Surrogate-model predictions

Crystal, Theory, Remark, Result
C2/m CuAl(001) on P6/mmm TiB2(10-12), ML-estimated r²SCAN+rVV10, -, work of separation per unit area 3.5 J/m2
Hf2Si (101) (I4/mcm) on Re (10-10) (P63/mmc), ML-estimated r²SCAN+rVV10, -, work of separation per unit area 4.4 J/m2
ScB2 (11-20) (P6/mmm) on Gd3BiO3 (001) (C2/m), ML-estimated r²SCAN+rVV10, this method failed a lab check: work of separation, work of separation per unit area 1.6 J/m2
P-62m TaN(11-20) on Fm-3m Co(100), ML-estimated r²SCAN+rVV10, -, work of separation per unit area 3.1 J/m2
Pnma Co2Si(001) on P212121 BaSiO3(001), ML-estimated r²SCAN+rVV10, this method failed a lab check: work of separation, work of separation per unit area 1 J/m2
Fm-3m TiC(100) on P63/mmc Co(0001), ML-estimated r²SCAN+rVV10, -, work of separation per unit area 3.6 J/m2
Yb (110) (Fm-3m) on FeAs2 (010) (Pnnm), ML-estimated r²SCAN+rVV10, this method failed a lab check: work of separation, work of separation per unit area 2.4 J/m2
NdTe (100) (Fm-3m) on Pa (101) (I4/mmm), ML-estimated r²SCAN+rVV10, -, work of separation per unit area 1.8 J/m2
P63mc Ru7B3(10-10) on Fm-3m Ag(111), ML-estimated r²SCAN+rVV10, -, work of separation per unit area 2.8 J/m2
Sr (111)/rock salt-structured CaO (110), ML-estimated r²SCAN+rVV10, this method failed a lab check: a work of adhesion's change between two substrates, interface separation energy 1.1 J/m2
PrPt2 (110) (Fd-3m) on Y3Ge4 (001) (Cmcm), ML-estimated r²SCAN+rVV10, -, work of separation per unit area 3 J/m2
TiN (100) (Fm-3m) on BaSe (100) (Fm-3m), ML-estimated r²SCAN+rVV10, this method failed a lab check: work of separation, work of separation per unit area 0.6 J/m2
Ti9Se2 (100) (Pbam) on NaYS2 (0001) (R-3m), ML-estimated r²SCAN+rVV10, this method failed a lab check: work of separation, work of separation per unit area 0.8 J/m2
MoO2 (100) (P42/mnm) on CrN (100) (Fm-3m), ML-estimated r²SCAN+rVV10, this method failed a lab check: work of separation, work of separation per unit area 0.9 J/m2
SiTe2 (10-10) (P-3m1) on La2SiO5 (100) (P21/c), ML-estimated r²SCAN+rVV10, this method failed a lab check: work of separation, work of separation per unit area 0.4 J/m2
ZrRh3 (110) (Pm-3m) on Pd3B (001) (Pnma), ML-estimated r²SCAN+rVV10, -, work of separation per unit area 4 J/m2
CuPd (110)/β-YF3-structured YF3 (111), ML-estimated r²SCAN+rVV10, this method failed a lab check: a work of adhesion's change between two substrates, interface separation energy 0.6 J/m2
Bi (0001) (R-3m) on CaGa4O7 (20-1) (C2/c), ML-estimated r²SCAN+rVV10, this method failed a lab check: work of separation, work of separation per unit area 0.5 J/m2
ZrC (100) (Fm-3m) on ZrO2 (11-1) (P21/c), ML-estimated r²SCAN+rVV10, this method failed a lab check: work of separation, work of separation per unit area 1.3 J/m2
La (111) (Fm-3m) on W (111) (Im-3m), ML-estimated r²SCAN+rVV10, -, work of separation per unit area 3.5 J/m2
ScS (100) (Fm-3m) on Nb3Ge (100) (Pm-3n), ML-estimated r²SCAN+rVV10, -, work of separation per unit area 2 J/m2
P-6m2 WC(11-20) on Fm-3m Rh(100), ML-estimated r²SCAN+rVV10, -, work of separation per unit area 5.1 J/m2
ZrC (100) (Fm-3m) on ZrSi (111) (Cmcm), ML-estimated r²SCAN+rVV10, -, work of separation per unit area 2.3 J/m2
Zr9S2 (001) (I41/amd) on CdUO4 (010) (Cmmm), ML-estimated r²SCAN+rVV10, this method failed a lab check: work of separation, work of separation per unit area 3.4 J/m2
LuPd (110) (Pm-3m) on WC (10-10) (P-6m2), ML-estimated r²SCAN+rVV10, -, work of separation per unit area 3.6 J/m2
Ca2Si (001) (Pnma) on ZrGeO4 (001) (I41/a), ML-estimated r²SCAN+rVV10, -, work of separation per unit area 1.4 J/m2
Ag (100) (Fm-3m) on LaMg (110) (Pm-3m), ML-estimated r²SCAN+rVV10, -, work of separation per unit area 2 J/m2
ZrIr3 (100) (Pm-3m) on HfH2 (101) (I4/mmm), ML-estimated r²SCAN+rVV10, -, work of separation per unit area 4.6 J/m2
Zr (10-11) (P63/mmc) on Hf3Si2 (111) (P4/mbm), ML-estimated r²SCAN+rVV10, -, work of separation per unit area 4 J/m2
Fd-3m SrPd2(111) on P63/mmc BaNiO3(10-10), ML-estimated r²SCAN+rVV10, this method failed a lab check: work of separation, work of separation per unit area 2 J/m2
LaTe (100) (Fm-3m) on CuAu (101) (P4/mmm), ML-estimated r²SCAN+rVV10, -, work of separation per unit area 1.8 J/m2
CoSi2 (111) (Fm-3m) on Na2O (111) (Fm-3m), ML-estimated r²SCAN+rVV10, this method failed a lab check: work of separation, work of separation per unit area 1.2 J/m2